Sc7Ti7TlFe2S23 in C2/c, no. 15 by ML-r2SCAN => largest on-site spin moment (sphere-integrated) 3.2 Bohr magnetons
Mg6Co2Ga in P-3 by ML-r2SCAN => largest on-site spin moment (sphere-integrated) 1.7 Bohr magnetons
Cr2ZnIrN in Pmm2, no. 25 by ML-r2SCAN => largest on-site spin moment (sphere-integrated) 2.3 Bohr magnetons
Sc2MnCu in P4/mmm, no. 123 by ML-r2SCAN => largest on-site spin moment (sphere-integrated) 3.8 Bohr magnetons
LiMg2Ni2Si5O14(OH) in P-1 by ML-r2SCAN+U => largest on-site spin moment (sphere-integrated) 1.8 Bohr magnetons
Ca8Mn2PtN8 in C2/m, no. 12 by ML-r2SCAN => largest on-site spin moment (sphere-integrated) 1.5 Bohr magnetons
BaLa2Mg6Mn in I4/mmm, no. 139 by ML-r2SCAN => largest on-site spin moment (sphere-integrated) 3.7 Bohr magnetons
CaCo3V4O12 in P1, no. 1 by ML-r2SCAN+U => largest on-site spin moment (sphere-integrated) 2.6 Bohr magnetons
Re2NiAlC in P4/mmm, no. 123 by ML-r2SCAN => largest on-site spin moment (sphere-integrated) 0.3 Bohr magnetons
Ba2CuRuO6 in C2/m, no. 12 by ML-r2SCAN+U => largest on-site spin moment (sphere-integrated) 1.2 Bohr magnetons
La2Re2Zn in C2/c by ML-r2SCAN => largest on-site spin moment (sphere-integrated) 0.3 Bohr magnetons
HfCo6Pd5 in Cmmm, no. 65 by ML-r2SCAN => largest on-site spin moment (sphere-integrated) 2.1 Bohr magnetons